Output of a DFT surrogate (not first-principles results)

At the ML-r2SCAN meta-GGA level, one lutetium and one niobium atom with their lattice sites swapped in lutetium orthoniobate (C2/m) (charge: 0) shows a ΔE for site exchange of a nearby atom pair of 2.12 eV.

At the ML-r2SCAN meta-GGA level, Sc2Ta3TiV3C6 (Cmmm) shows a predicted band-gap energy of 0.00 eV.

At the ML-DFT (PBEsol) level, ZrTa7Al14B2 (P2/c) shows a shear modulus of 107 GPa.

According to ML-r²SCAN+rVV10, bilayer Ga2Te5 (remark: this method failed a lab check) has a work of separation of 0.280 J m-2.

According to ML-HSE06 hybrid DFT, Ca3Mn2Rh2P4 (P-3m1) has a predicted band-gap energy of 0.00 eV.

At the ML-HSE06 hybrid DFT level, the S_F defect in tellurium(IV) fluoride (P4_1) (remark: further charges may be stable) shows a trap level E_t − E_v (0/+1) of 2.39 eV.

At the ML-HSE06 with spin–orbit coupling level, an In0.8125Ga0.1875As/In0.75Al0.1875Ga0.0625P heterostructure grown on AlAs0.1875Sb0.8125(110) (remark: this method failed a lab check) shows a conduction-band offset (In0.75Al0.1875Ga0.0625P minus In0.8125Ga0.1875As) of 0.45 eV.

According to ML-r²SCAN+rVV10, amorphous Sn67Cu28Si5 oxide (remark: a learned potential made the glass) has an energy of formation from the elements of -1.70 eV atom⁻¹.

According to ML-r²SCAN+rVV10, glassy Si–B–Zr–O–N (30.4 at.% Si, 5.4 at.% B, 3.1 at.% Zr, 33 at.% O and 28.1 at.% N) (remark: a learned potential made the glass) has an energy of formation from the elements of -2.00 eV atom⁻¹.

At the ML-r²SCAN+rVV10 level, I4/mcm dizirconium silicide (211) on Fd-3m ZrMo2(111) (remark: this method failed a lab check) shows a work of separation of 4.74 J m-2.

At the ML-r²SCAN+rVV10 level, amorphous Ga6Te71S23 (remark: a learned potential made the glass) shows a Young's modulus of 19.8 GPa.

According to ML-r²SCAN+rVV10, Fm-3m yttrium dodecaboride (111) on F-43m zinc sulfide (110) (remark: this method failed a lab check) has a work of separation of 1.44 J m-2.

According to ML-r²SCAN+rVV10, ZrCrPd6 (P-6m2) has a bulk modulus K of 183 GPa.

According to ML-r2SCAN meta-GGA, PaTaO5 (Fd-3m) (at 300 K) has a lattice thermal conductivity κ_pure of isotopically pure material of 6.4 W m-1 K-1.

According to ML-HSE06 hybrid DFT, the neutral V_O defect in TlAgPt2Te2O12 (P312) (under oxygen-rich conditions) has a ΔE_f of 1.98 eV.

At the ML-r²SCAN+rVV10 level, rock salt-structured vanadium carbide (110) covered by hafnium(0001) (remark: this method failed a lab check) shows a work of separation of 5.55 J m-2.

According to ML-r²SCAN+rVV10 with HSE06 band edges, 1L-InSe supported on hafnium(0001) (remark: this method failed a lab check) has an n-type barrier height of 0.98 eV.

According to ML-HSE06 hybrid DFT, PdPt3Sc4O14 (Pmna) has a predicted band-gap energy of 2.69 eV.

According to ML-r²SCAN and HSE06, Ba2NiWO6 (I4/m) has an ε(0) of 19.7.

According to ML-r²SCAN with HSE06 band edges, the In_Bi defect in Bi2S6O21 (P-1) (remark: further charges may be stable) has a trap level E_t − E_v (−1/0) of 3.81 eV.

At the ML-r²SCAN+rVV10 level, amorphous Sb17Ge14In4Se65 (remark: a learned potential made the glass) shows an energy of formation from the elements of -0.22 eV atom⁻¹.

According to ML-r²SCAN+rVV10 with HSE06 band edges, silicon carbide (11−20) (4H type) covered by iridium(001) has an n-type barrier height of 1.78 eV.

According to ML-r2SCAN meta-GGA, Sm4Zn3Co2 (P2/m) has a bulk modulus K of 60 GPa.

According to ML-r²SCAN and r²SCAN+rVV10, ZnPdSe2 (P42/mmc) has an ε(0) of 12.0.